Rough figures, taken from calculations and perturbed at random.

Property: binding energy E$_b$ for $\mathrm{S_{N}}^{+}$ + $\mathrm{V_{Al}}^{0}$ → ($\mathrm{S_{N}}$-$\mathrm{V_{Al}}$)$^{+}$ (> 0 is attractive); system: a complex of S at the N position and an Al vacancy in 2H-aluminum nitride (remark: S_N–v_Al can rearrange into a lower defect; v_Al can rearrange into a lower defect); approximate hybrid DFT (HSE06) value: 2.3 eV.
Approximate hybrid DFT (HSE06) | interstitial Na at the GaP/Si(001) interface (1.69×10¹⁴ per cm²) | impurity energy in bulk GaP relative to bulk silicon | 0.3 eV
As for substitutional Mg on the Al or Ga site at the Al$_{0.25}$Ga$_{0.75}$As/GaAs(001) heterointerface (1.56×10¹⁴ per cm²), the dopant energy at the interface relative to that in bulk GaAs with approximate DFT (r2SCAN) comes out at -0.02 eV.
With the approximate r2SCAN+rVV10 functional, the interface separation energy for an InTaO$_4$ (110)/YAlO$_3$ (100) stack works out to about 1.69 J m⁻².
Based on approximate DFT (r2SCAN), the E$_m$ (3D, upper bound) for $\mathrm{Ge_{i}}$ migration in bulk 2H-molybdenum disulfide (charge state 0) (remark: r2SCAN's barrier changed by -0.16 eV from the smaller supercell to the larger, so it may not be converged in the cell's size) is estimated at about 4.57 eV.
Our approximate r2SCAN+rVV10 with HSE06 band edges estimate of the φ$_{Bn}$ for BaHfN$_2$ (001) with a CoPt (001) overlayer (remark: this method failed a lab check: a barrier's change between two metals on one substrate) is 2.0 eV.
Estimated ΔE$_v$ (CdS$_{0.1875}$Se$_{0.8125}$ relative to ZnTe) for a CdSSe (81.25% Se)/ZnTe heterostructure (substrate: ZnTe(001)) (approximate HSE06 + SOC): -1.03 eV.
As for a complex of an O vacancy and the H interstitial in anatase (titanium dioxide) (remark: the atom fills the vacancy), the binding energy E$_b$ for neutral defects (> 0 is attractive) with approximate hybrid DFT (HSE06) comes out at 0.6 eV.
System: GaAs/Al0.875Ga0.125P0.8125Sb0.1875 on GaAs(001); functional: approximate HSE06 + SOC; ΔE$_v$ (GaAs relative to Al$_{0.875}$Ga$_{0.125}$P$_{0.8125}$Sb$_{0.1875}$): about 0.52 eV.
Method: approximate DFT (r2SCAN); property: impurity energy in bulk Si$_{0.5}$Ge$_{0.5}$ relative to bulk silicon; structure: bismuth occupying Ge or Si lattice sites at the interface of Si$_{0.5}$Ge$_{0.5}$ on (110)-oriented silicon (1.19×10¹⁴ per cm²) (remark: the alloy is an ordered stand-in); value: about 0.0 eV.
We report the approximate DFT (r2SCAN) partitioning energy (bulk AlN minus bulk GaN) for substitutional Be on the Al or Ga site at the AlN/GaN(0001) heterointerface (2.85×10¹⁴ per cm²) as about 0.45 eV.
For the interface between In$_{0.25}$Ga$_{0.75}$N and the GaN(0001) substrate, the approximate DFT (r2SCAN) ΔE$_v$ (In$_{0.25}$Ga$_{0.75}$N relative to GaN) is 0.3 eV.
The entry for Mo (110) on an Al$_2$O$_3$ (100) (β-gallia structure) substrate (remark: this method failed a lab check: a work of adhesion's change between two substrates) records the approximate r2SCAN+rVV10 work of interfacial separation per unit area as 0.77 J m⁻².
The impurity-induced band-offset change (Ge minus Si) obtained with approximate hybrid DFT (HSE06) for Pb in place of Ge or Si at the interface of Ge on Si(001) (1.69×10¹⁴ per cm²) is about -0.02 eV.
We report the approximate r2SCAN (VASP, relaxed) change in electron barrier height (ΔΦ$_B$,n) for Sb_Si in the film at the a-Ti$_{0.33}$(Si,Ge)0.67/Si$_{0.5}$Ge$_{0.5}$ interface (sample 1, site 10, neighbors: 6 Ti, 1 Ge, 1 Si) as -0.06 eV.
